## hexagonal BaMnMo₂F₁₄ (space group #176)
ML-r2SCAN+U+rVV10 results
rigidity modulus: 16.3 GPa

## orthorhombic Bi₃In₁₁ (space group #71), pair of In_Bi and Bi_In antisite defects, charge: 0
ML-DFT-r2SCAN results
formation energy of a pair of neighbouring anti-site defects: 0.12 eV

## monoclinic Sr₆As₂PSe (space group #14)
ML-DFT-HSE06 results
estimated band gap: 0.00 eV

## trigonal Zn₂CuF₆ (space group #162)
ML-DFT-r2SCAN results
hole effective mass mh*: 6.7 m₀

## amorphous SiO2/HfO2 with an oxide layer of 50% Sm and 50% Sr
ML-DFT-r2SCAN results
remark: a learned potential made the glass; this method failed a lab check; the HfO2 is largely crystalline
ΔVt: -0.892 V

## a-Si₀.₅₄Ca₀.₂Zr₀.₁₆B₀.₁O₁.₅₇N₀.₁₂
ML-r2SCAN with HSE06's shift results
remark: a learned potential made the glass; this method failed a lab check
estimated optical band gap (Tauc): 5.29 eV

## trigonal RhGe₄ (space group #152)
ML-r2SCAN, quasi-harmonic to first order results
r²SCAN orientation-averaged coefficient of linear thermal expansion at 300 K: 11.3 ×10⁻⁶ K⁻¹

## trigonal Cr₃Mo₁₁PdRh₆ (space group #156)
ML-DFT-r2SCAN results
E_form: -0.02 eV atom⁻¹